Estimated by a model fitted to DFT

formula & symmetry & system & method & result \\
\hline
monoclinic HfO2 & - & Si on O's site next to Y on Hf's site & ML-HSE06 & fixed-charge binding energy (q = 0) 0.65 eV \\
α-quartz SiO2 & - & bromine substituting for oxygen paired with a missing silicon atom & ML-predicted HSE06 & fixed-charge binding energy (q = -3) 5.79 eV \\
anatase TiO2 & I41/amd & nearest-neighbor pair of Zr at a Ti site and an Y_Ti substitution & ML-estimated HSE06 & binding energy (positive if they attract) (Y_Ti(-1) + Zr_Ti(0) → Y_Ti–Zr_Ti(-1)) -0.09 eV \\